Task: estimate the ML-r²SCAN with hybrid band edges result for amorphous La0.9Be0.1O1.45 on Ge7Sn (remark: a learned potential made the glass; this method failed a lab check).
Answer: conduction band lineup (insulator measured from the semiconductor) 3.2 eV

Task: estimate the ML-r²SCAN with hybrid band edges result for amorphous Sr0.6Zr0.4O1.4 on 4H-SiC (remark: a learned potential made the glass; this method failed a lab check).
Answer: conduction band lineup (insulator measured from the semiconductor) -0.1 eV

Task: estimate the ML-r²SCAN with hybrid band edges result for an InSb channel with an a-Ti0.9Mg0.1O1.9 dielectric (remark: a learned potential made the glass; this method failed a lab check).
Answer: conduction band lineup (insulator measured from the semiconductor) 1.8 eV

Task: estimate the ML-r²SCAN with hybrid band edges result for a 1L-WSe2 channel with an a-Si0.5Zr0.5O1.71N0.19 dielectric (remark: a learned potential made the glass; this method failed a lab check).
Answer: conduction band lineup (insulator measured from the semiconductor) 1.2 eV